{"compound": "amorphous Sc76Bi24 oxynitride with 47% N", "method": "ML-r2SCAN meta-GGA", "remark": "a learned potential made the glass", "total dielectric constant (electronic + ionic)": 26.5}
{"compound": "junction between GaSb and In₀.₂₅Al₀.₇₅As₀.₁₈₇₅Sb₀.₈₁₂₅, coherently strained to (001)-oriented GaSb", "method": "ML-HSE06+SOC", "remark": "this method failed a lab check", "E_v(GaSb) - E_v(In₀.₂₅Al₀.₇₅As₀.₁₈₇₅Sb₀.₈₁₂₅) [eV]": 0.39}
{"compound": "non-crystalline GeAsTeSe (atomic ratio Ge:As:Te:Se = 24:12:48:16)", "method": "ML-r2SCAN meta-GGA", "remark": "a learned potential made the glass", "total dielectric constant (electronic + ionic)": 19.6}
{"compound": "MoSi₂O₇", "space_group": "I2₁2₁2₁", "system": "(110) face", "method": "ML-r2SCAN+rVV10", "E_vac − E_VBM [eV]": 8.25}
{"compound": "Ac2S2Te", "space_group": "I4/mmm", "method": "ML-r2SCAN meta-GGA", "static dielectric constant": 18.7}
{"compound": "crystalline Hf₃Zr in contact with Al₂O₃", "method": "ML-r2SCAN meta-GGA", "remark": "a learned potential made the glass", "unrelaxed interfacial separation energy per unit area [J/m^2]": 4.04}
{"compound": "W₂Si", "space_group": "P3̄1m", "method": "ML-r2SCAN meta-GGA", "plasma frequency [eV]": 3.95}
{"compound": "YNi3 on Si(110), with segregated N", "method": "ML-r2SCAN meta-GGA", "energy per unit interface area [J/m^2]": -0.79}